Rough figures, taken from calculations and perturbed at random.

For Li on Ga's site next to Zn on Ga's site in wurtzite GaN (P63mc) (remark: the host may rearrange around Li_Ga–Zn_Ga(+1); a lower state of Li_Ga–Zn_Ga(+1) may be missing; the host may rearrange around Li_Ga–Zn_Ga(0)), we find the approximate r2SCAN transition level above valence band (+1/0) to be 0.77 eV.
For the Si_Hf–C_O pair in monoclinic HfO₂, the metastable transition level below conduction band (+1/0) at the approximate HSE06 level of theory is about 1.37 eV.
The approximate r²SCAN (Ansatz, unrelaxed, k points: 4, spin orbit: False) shift of the electron barrier for tin replacing silicon at site 1 (surrounded by 3 Ti and 3 Si) in atomic plane 1 of sample 11 of an amorphous Ti₀.₅₀Si₀.₅₀ contact on silicon is about -0.04 eV.
Note on the junction between Al₀.₃₁₂₅In₀.₆₈₇₅As and ZnTe, strained to InAs (110): hole barrier from the first layer into the second with approximate HSE06 with spin–orbit coupling is about 0.2 eV.
For diffusion of interstitial Al in 3C-SiC (q=+3), the migration barrier (in all three dimensions) expected from approximate r2SCAN is 3.27 eV.
Evaluating the shift of the electron barrier for the phosphorus dopant replacing silicon at film site 11, next to 8 Ti and 1 Si atoms, in sample 14 of an amorphous Ti₀.₅₀Si₀.₅₀ contact to silicon with approximate HSE06 with spin–orbit coupling gives about 0.09 eV.
[approximate r2SCAN] The upper bound on the migration barrier (in all three dimensions) for diffusion of interstitial Si in polar orthorhombic HfO₂ (q=+4) is 3.3 eV.
For Ni3Si on Si(111), with segregated Sn (remark: this method failed its lab check), the hole barrier at the approximate r²SCAN with HSE06 band edges level of theory is 0.69 eV.
Going by approximate HSE06 with spin–orbit coupling, the hole barrier from the first layer into the second for the junction between CdTe₀.₈₁₂₅Se₀.₁₈₇₅ and Cd₀.₈₇₅Mg₀.₁₂₅Se₀.₁₈₇₅Te₀.₈₁₂₅, strained to CdTe (001) should be about 0.1 eV.
